Estimated by a model fitted to DFT

When the Sn–Cu complex (Sn_{Ge}–Cu_{i}) in zinc-blende Si0.5Ge0.5 (an ordered alloy) is calculated with ML-predicted HSE06 (remark: shallow levels aren't counted), the transition level ε(+1/-1) measured from the VBM is 1 eV. We ran ML-predicted HSE06 on Sr on Al's site next to interstitial Ni in alpha-Al2O3 in R-3c (remark: shallow levels aren't counted) and found that its transition level ε(+3/+2) measured from the VBM is 0.43 eV. We ran ML-estimated HSE06 on Sr on Si's site next to a vacancy of O in alpha-quartz SiO2 in P3221 (remark: shallow levels aren't counted) and found that its transition level ε(0/-1) measured from the VBM is 4.75 eV. When the Be–Ca complex (BeHf–CaHf) in monoclinic HfO2 is calculated with ML-predicted HSE06 (remark: shallow levels aren't counted), the transition level ε(-2/-4) measured from the VBM is 2.29 eV. When the Ga–Be complex (Ga_{N}–Be_{i}) in h-BN is calculated with surrogate HSE06 (remark: shallow levels aren't counted), the transition level ε(+1/0) measured from the VBM is 3.48 eV. When Lu on Si's site next to a vacancy of Si in 3C-SiC in F-43m is calculated with ML-predicted HSE06 (remark: shallow levels aren't counted), the transition level ε(+1/0) measured from the VBM is 0.36 eV. We ran ML-estimated HSE06 on the Nb–Zn complex (NbZr–ZnZr) in m-ZrO2 (remark: shallow levels aren't counted) and found that its transition level ε(-2/-3) measured from the VBM is 4.82 eV. When the I–Sn complex (IN–SnGa) in wurtzite GaN is calculated with ML-estimated HSE06 (remark: shallow levels aren't counted), the transition level ε(+3/+1) measured from the VBM is 2.23 eV. We ran surrogate HSE06 on the Si–H complex (Si_{O}–H_{i}) in beta-Ga2O3 (remark: shallow levels aren't counted) and found that its transition level ε(+1/-1) measured from the VBM is 2.94 eV. When the Ca–Si complex (CaHf–SiHf) in ordered Hf0.5Zr0.5O2 in Pc, no. 7 (an ordered alloy) is calculated with estimated HSE06 (remark: shallow levels aren't counted), the transition level ε(0/-2) measured from the VBM is 1.5 eV. When Ag on Ge's site next to interstitial O in diamond-cubic Ge in Fd-3m is calculated with surrogate HSE06 (remark: shallow levels aren't counted), the transition level ε(0/-1) measured from the VBM is 0.2 eV. We ran surrogate HSE06 on the Sc–vacancy complex (ScGa–VGa) in cubic GaSb (remark: shallow levels aren't counted) and found that its transition level ε(-1/-2) measured from the VBM is 0.32 eV. When the F–Sc complex (FP–ScIn) in ZB InP is calculated with ML-estimated HSE06 (remark: shallow levels aren't counted), the transition level ε(+1/0) measured from the VBM is 0.94 eV. When the As–La complex (AsTi–LaSr) in antiferrodistortive TiSrO3 is calculated with ML-HSE06 (remark: shallow levels aren't counted), the transition level ε(+2/0) measured from the VBM is 2.94 eV. We ran ML-estimated HSE06 on the P–H complex (P_{Ce}–H_{i}) in ceria (CeO2) (remark: shallow levels aren't counted) and found that its transition level ε(+2/0) measured from the VBM is 2.76 eV. When the As–Mn complex (As_{Ga}–Mn_{i}) in zinc-blende GaAs in F-43m, no. 216 is calculated with ML-predicted HSE06 (remark: shallow levels aren't counted), the transition level ε(+2/+1) measured from the VBM is 0.3 eV. We ran surrogate HSE06 on the Cd–C complex (Cd_{Y}–C_{i}) in cubic Y2O3 in Ia-3, no. 206 (remark: shallow levels aren't counted) and found that its transition level ε(+3/+1) measured from the VBM is 2.66 eV. When the Na–Sn complex (NaTi–SnTi) in anatase TiO2 is calculated with estimated HSE06 (remark: shallow levels aren't counted), the transition level ε(+1/0) measured from the VBM is 1.05 eV. When the Hf–Cr complex (Hf_{Zn}–Cr_{i}) in ZnGaInO4 in P2/m, no. 10 (an ordered alloy) is calculated with ML-HSE06 (remark: shallow levels aren't counted), the transition level ε(+5/+4) measured from the VBM is 0.86 eV. We ran ML-HSE06 on the Al–Fe complex (Al_{Sn}–Fe_{i}) in rutile SnO2 in P4_2/mnm, no. 136 (remark: shallow levels aren't counted) and found that its transition level ε(+1/0) measured from the VBM is 2.49 eV. When the Cu–Cl complex (Cu_{Si}–Cl_{i}) in HfSiO4 in I4_1/amd, no. 141 is calculated with ML-HSE06 (remark: shallow levels aren't counted), the transition level ε(-2/-3) measured from the VBM is 4.74 eV. We ran ML-estimated HSE06 on the As–Hf complex (AsS–HfMo) in 2H-MoS2 in P6_3/mmc, no. 194 (remark: shallow levels aren't counted) and found that its transition level ε(-1/-2) measured from the VBM is 0.92 eV. We ran ML-HSE06 on Nb on Zn's site next to interstitial H in ZnTe in F-43m (remark: shallow levels aren't counted) and found that its transition level ε(-1/-2) measured from the VBM is 2.21 eV. We ran surrogate HSE06 on the Mg–Mn complex (MgIn–MnIn) in bixbyite In2O3 (remark: shallow levels aren't counted) and found that its transition level ε(+1/0) measured from the VBM is 0.95 eV. We ran ML-HSE06 on the Mg–Ta complex (MgZn–TaZn) in zincite (ZnO) (remark: shallow levels aren't counted) and found that its transition level ε(+2/+1) measured from the VBM is 2.19 eV.